Estimates from a network trained on simulations for materials that may not exist (not first-principles results):

Within ML-r²SCAN, monoclinic Ge3SiTe5 in P2_1/c, monoclinic is found to have a heat of formation of -0.02 eV atom⁻¹. Within ML-r²SCAN, monoclinic Al7Au7In4Ni10V7 in C2, monoclinic is found to have a predicted E_gap of 0.00 eV. orthorhombic Ag9Ir in Pmmm, orthorhombic was studied in ML-r²SCAN, where its plasma energy equals 5.42 eV. amorphous Hf82Zr13Si5 oxide was studied in ML-r2SCAN+rVV10 (remark: a learned potential made the glass), where its ΔEf equals -3.69 eV atom⁻¹.